Learned estimates of DFT results for real and hypothetical materials:

Formula & Theory & Density ρ [g/cm³] \\
\hline
Se$_{0.53}$Ge$_{0.38}$Si$_{0.09}$ glass & an ML model of a learned potential & 4.3 \\
Se$_{0.53}$Ge$_{0.29}$Si$_{0.18}$ glass & an ML model of a learned potential & 3.9 \\
amorphous Al39Se32Ti29 oxide & an ML model of a learned potential & 3.6 \\
amorphous Ge30Ga7As9Te42Se12 & an ML model of a learned potential & 5.1 \\
silicon aluminum titanium oxynitride glass (Si$_{0.72}$Al$_{0.2}$Ti$_{0.08}$O$_{0.97}$N$_{0.62}$) & an ML model of a learned potential & 2.7 \\
amorphous Sb82Sr9Sc9 oxynitride with 12% N & an ML model of a learned potential & 4.9 \\
lanthanum silicon tantalum strontium oxynitride glass (La$_{0.51}$Si$_{0.35}$Ta$_{0.07}$Sr$_{0.07}$O$_{1.352}$N$_{0.239}$) & an ML model of a learned potential & 5.3 \\
amorphous As12Ge13Si6Se56Te13 & an ML model of a learned potential & 4.1 \\
amorphous Ge32As11Ga14Se33Te10 & an ML model of a learned potential & 4.9 \\
amorphous As79La17Al4 oxynitride with 19% N & an ML model of a learned potential & 4.4 \\
amorphous Si53Sc31Ta16 oxide & an ML model of a learned potential & 3.5 \\
Al$_{0.75}$La$_{0.11}$Mg$_{0.08}$Ti$_{0.06}$O$_{1.49}$ glass & an ML model of a learned potential & 3.5 \\
Y$_{0.37}$Si$_{0.3}$Sr$_{0.23}$Ti$_{0.1}$O$_{1.59}$ glass & an ML model of a learned potential & 4.1 \\
Ge$_{0.39}$S$_{0.39}$Se$_{0.12}$Sb$_{0.1}$ glass & an ML model of a learned potential & 3.9 \\
Se$_{0.44}$Ge$_{0.35}$Ga$_{0.21}$ glass & an ML model of a learned potential & 4.7 \\
amorphous Si61Al21La18 oxynitride with 15% N & an ML model of a learned potential & 3.3 \\
silicon yttrium oxynitride glass (Si$_{0.81}$Y$_{0.19}$O$_{1.659}$N$_{0.164}$) & an ML model of a learned potential & 2.8 \\
Se$_{0.61}$As$_{0.24}$Ge$_{0.15}$ glass & an ML model of a learned potential & 4.1 \\
Se$_{0.64}$As$_{0.17}$Si$_{0.07}$S$_{0.07}$Ge$_{0.05}$ glass & an ML model of a learned potential & 3.8 \\
Ta$_{0.39}$Si$_{0.27}$Al$_{0.19}$Sc$_{0.15}$O$_{2.03}$ glass & an ML model of a learned potential & 4.7 \\
Se$_{0.74}$Ge$_{0.26}$ glass & an ML model of a learned potential & 3.9 \\
amorphous Al54Te46 oxynitride with 20% N & an ML model of a learned potential & 4.1 \\
gallium tantalum oxynitride glass (Ga$_{0.6}$Ta$_{0.4}$O$_{1.577}$N$_{0.215}$) & an ML model of a learned potential & 5.7 \\
S$_{0.62}$As$_{0.29}$Sb$_{0.09}$ glass & an ML model of a learned potential & 3.2 \\